Surrogate-model predictions

1. triclinic Y₂CrMoO₈ (yttrium chromium molybdenum oxide) [P1̄]: ML-PBEsol+U high-frequency dielectric constant ε_∞ 6.26
2. orthorhombic Ga₂ZrO₅ (gallium zirconium oxide) [Pbam], Co substitutional on Zr: ML-HSE06 (remark: further charges may be stable) (0/-1) level relative to the valence band maximum 1.36 eV
3. amorphous As37Ge14Si18Ga25Se6: ML-r²SCAN+D3 (remark: a learned potential made the glass) ΔE_f -0.28 eV/atom
4. AuGa2 on H-terminated diamond(001): ML-r2SCAN interfacial energy per unit area (γ_int) 0.91 J/m2
5. Sr(O2)H2 [P2/c]: ML-r²SCAN+rVV10 CBM effective mass 0.47 m_e
6. In2SbP [P-4m2], (103) surface: ML-r²SCAN+rVV10 surface energy per unit area 0.64 J/m2
7. non-crystalline Te₅₂Se₄₃Ge₅: ML-r²SCAN with HSE06's shift (remark: a learned potential made the glass; this method failed a lab check) estimated E_g (Tauc) 0.72 eV
8. hexagonal intermetallic Mg₂HfIr₆ [P6/mmm]: ML-r2SCAN resistivity ρ at 300 K 44.5 μΩ-cm
9. TiN(100)/HoAs(100) stack: ML-r²SCAN+rVV10 (remark: this method failed a lab check) W_sep 0.93 J/m2
10. monoclinic Tl₂AgVCl₆ (thallium silver vanadium chloride) [C2/m]: ML-r²SCAN+U+rVV10 (remark: without LO-TO splitting) ω_max(Γ) 313 cm^-1
11. hexagonal intermetallic VNi₆Au₄(202̄1) [P6̄m2]: ML-RPBE DFT-RPBE adsorption energy E_ads of Cl -1.35 eV
12. 1L GaTe/In(001) interface: ML-r²SCAN+rVV10 with HSE06 band edges (remark: this method failed a lab check) electron barrier height 0.51 eV
13. monoclinic intermetallic Sr₂Y₂Pd₃ [P2/c]: ML-r2SCAN estimated E_gap 0.00 eV
14. orthorhombic Cs₃BS [Cmcm]: ML-r2SCAN shear modulus of elasticity 4.06 GPa
15. Fr2Rb4Pd3F18 [P31m]: ML-r2SCAN (remark: without LO-TO splitting) ω_max(Γ) 614 cm^-1
16. rhombohedral intermetallic Mg₄Sc₂Co₅Ir₅ [R3m]: ML-r2SCAN E_form -0.34 eV/atom
17. trigonal AgAuSc₂O₄ (silver gold scandium oxide) [P3̄m1]: ML-r2SCAN estimated E_gap 2.04 eV
18. hexagonal intermetallic FePt₃ [P6₃/mmc]: ML-r2SCAN (remark: without LO-TO splitting) ω_max(Γ) 212 cm^-1
19. RuGa [Pm-3m]: ML-r²SCAN+rVV10 estimated E_gap 0.00 eV
20. triclinic Sc₂Cu₂Si₄Ir₃Pt₄ [P1̄]: ML-r2SCAN estimated E_gap 0.00 eV
21. K13Mg2 [P-1], (221) surface: ML-r²SCAN+rVV10 surface energy per unit area 0.17 J/m2
22. orthorhombic Sr₄Hf₃TiO₁₂ (strontium hafnium titanium oxide) [Amm2]: ML-r2SCAN compression modulus 168 GPa
23. interface of Ba₀.₅Ca₀.₅Hf₀.₂₅Ti₀.₇₅O₃ with KTaO₃ on a (001) LaScO₃ substrate: an ML model of a dielectric-dependent hybrid + spin-orbit coupling (remark: this method failed a lab check) CBM of the second layer relative to the first layer 0.03 eV
24. La2Rh3PtAl2 [P3m1]: ML-r2SCAN shear modulus of elasticity 35.8 GPa
25. amorphous La63Co27Mg10 oxide: ML-r²SCAN+rVV10 (remark: a learned potential made the glass) Young's modulus of elasticity 82 GPa
26. NbAs₂(101̄) contact on orthorhombic NdCrO₃(001): ML-r²SCAN+rVV10 with HSE06 band edges (remark: this method failed a lab check; 4f levels left out) electron barrier height 1.98 eV
27. cubic intermetallic ZrAuIn(100) [F4̄3m], from the bulk band edges: ML-r2SCAN ionization potential 4.59 eV
28. R3m Sb2TeSe2(0001) on F-43m CdTe(111)B, fit 2: ML-r²SCAN+rVV10 with HSE06 band edges VBM of the film relative to the substrate -0.33 eV
29. hexagonal MgCr₆Ge₆ (magnesium chromium germanide) [P6/mmm], (101̄1) facet: ML-r2SCAN surface energy per unit area 1.41 J/m2
30. BaSc2Si2O8 [R-3]: ML-r2SCAN high-frequency dielectric constant ε_∞ (r2SCAN) 3.37
31. 1L PdSe₂/Ni(100) interface: ML-r²SCAN+rVV10 with HSE06 band edges (remark: this method failed a lab check) electron barrier height 1.03 eV
32. 1L HfSe₂/ZrN(100) interface: ML-r²SCAN+rVV10 unrelaxed work of adhesion 1.46 J/m2